ML estimates:

We ran ML-DFT (r2SCAN) on YCu6Ga6 in Immm, No. 71 and found that its plasma frequency is 5.43 eV.
We ran ML-hybrid DFT (HSE06) on As_Si in Cu2SiS3 in Cc, No. 9 (remark: further charges may be stable) and found that its transition level above valence band (+1/0) is 0.64 eV.
We ran ML-DFT (r2SCAN) on the (100) ScMgPt surface in Pnma, No. 62 and found that its work function is 3.05 eV.
We ran ML-DFT (r2SCAN) on the (010) Gd2Co2Zn surface in Immm, No. 71 and found that its work function is 3.43 eV.
When melt-quenched amorphous (In₂O₃)₀.₃₂₂(SnO₂)₀.₆₀₁(Ga₂O₃)₀.₀₇₇ is calculated with ML-DFT (r2SCAN) (remark: a learned potential made the glass), the static dielectric constant is 15.2.
We ran ML-DFT (r2SCAN) on the (100) Mn2Rh3Ir2 surface in C2/m, No. 12 and found that its surface energy is 2.46 J/m2.
We ran ML-DFT (r2SCAN) on Sb3Mo on top of ZrO2 (remark: a learned potential made the glass; this method failed a lab check) and found that its effective work function is 4.63 eV.
When a PdTe2/β-Ga2O3(-201) Schottky contact is calculated with ML-r²SCAN with HSE06 band edges (remark: this method failed a lab check), the electron barrier is 1.21 eV.
We ran ML-r²SCAN+rVV10 with HSE06 band edges on a Ni3Se2(10-11) [R32]/Cs2S3(110) [Cmc21] Schottky contact (remark: this method failed a lab check) and found that its electron barrier is 1.70 eV.
When amorphous Hf0.71Ta0.17Al0.06Zr0.06O2.055 is calculated with ML-DFT (r2SCAN) (remark: a learned potential made the glass), the static dielectric constant is 19.0.
We ran ML-DFT (r2SCAN) on Ti2GeN in P63/mmc, No. 194 and found that its formation energy is -1.30 eV/atom.
We ran ML-hybrid DFT (HSE06) on the (11-2) Na3Mn2US6 surface in C2/m, No. 12 (from the bulk band edges) and found that its ionization energy is 5.35 eV.
We ran ML-DD-RSH-CAM on V_Nb in Nb4Pt5Sn5 in I-4, No. 82 (remark: further charges may be stable) and found that its transition level above valence band (+1/0) is 0.36 eV.
We ran ML-DFT (r2SCAN) on C38H34N6 in P-1, No. 2 and found that its hole mass is 8.5 m_e.
When the (11-22) Ca7Cd4Sb4Te5 surface in P-3m1, No. 164 (from the bulk band edges) is calculated with ML-r²SCAN+rVV10, the ionization energy is 3.93 eV.
We ran ML-r²SCAN+rVV10 with HSE06 band edges on CuAu(101) on YAlO3(100) (orthorhombic perovskite structure) and found that its electron barrier is 3.61 eV.
When the GaSb/Ga0.625In0.375Sb heterojunction, strained to InAs (001) is calculated with ML-HSE06 + SOC (remark: this method failed a lab check), the hole barrier from the first layer into the second is -0.14 eV.
When AcInS3 in P21/m, No. 11 is calculated with ML-HSE06+D3, the predicted band gap is 2.53 eV.
We ran ML-r²SCAN on a learned potential's paths on V_Al migration in GaAlN2 in P3m1, No. 156 (ion charge: 3, path: the easiest) and found that its migration barrier is 2.37 eV.
When a TaV2/SiGe(100) Schottky contact is calculated with ML-r²SCAN with HSE06 band edges (remark: this method failed a lab check), the electron barrier is 0.61 eV.
When amorphous Si0.48Al0.48Mg0.04O1.72 is calculated with ML-hybrid DFT (HSE06) (remark: a learned potential made the glass), the predicted gap with tail states is 5.64 eV.
We ran ML-r²SCAN+rVV10 with HSE06 band edges on Pnma CaTiO3(010) on R-3m B(11-20) and found that its valence offset (film less substrate) is -3.74 eV.
We ran ML-r²SCAN+D3 on amorphous Ge0.08Si0.08Se0.84 (remark: a learned potential made the glass) and found that its formation energy is -0.10 eV/atom.
We ran ML-r²SCAN with HSE06 band edges on F_O in Cd3BeO4 in Pnma, No. 62 (remark: further charges may be stable) and found that its transition level above valence band (+1/0) is 1.86 eV.
When In2OI4 in Pnma, No. 62 is calculated with ML-r²SCAN+rVV10, the hole mass is 1.55 m_e.
We ran ML-DFT (r2SCAN) on the (10-12) Ho5Ga3 surface in P63/mcm, No. 193 and found that its work function is 3.46 eV.
When the β-Ga0.5Al1.5O3/β-Al0.5In0.25Ga1.25O3 heterojunction, strained to β-Al0.5Ga1.5O3 (001) is calculated with an ML model of a dielectric-dependent hybrid + SOC (remark: this method failed a lab check), the hole barrier from the first layer into the second is -0.37 eV.
We ran ML-r²SCAN+U on Ca2CoNbO6 in R3 and found that its mean electron effective mass is 1.30 m_e.
We ran ML-PBE0 on Ca2Br3F13 in P-1 and found that its static dielectric constant is 6.18.
We ran ML-r²SCAN with HSE06 band edges on O_C in NaAuC2 in P4/mmm, No. 123 (remark: further charges may be stable) and found that its transition level above valence band (+1/0) is 0.97 eV.
When Sc3CoN in Cmcm, No. 63 is calculated with ML-DFT (r2SCAN), the predicted band gap is 0.00 eV.
When the (11-20) SrBe3AlH5 surface in R3m, No. 160 is calculated with ML-DFT (r2SCAN), the ionization energy is 4.23 eV.